Estimated by a model fitted to DFT

Task: estimate the ML-predicted HSE06 result for the first-neighbour pair formed by N on the O sublattice and P occupying one O site in monoclinic HfO2 [P21/c] (remark: shallow levels aren't counted).
Answer: transition level above valence band (+2/0) 2.97 eV

Task: estimate the estimated HSE06 result for the first-neighbour pair formed by the S_Si substitutional defect and H at an interstitial site in 4H-SiC (remark: shallow levels aren't counted).
Answer: thermodynamic charge transition level (+3/+1) from the valence band 0.55 eV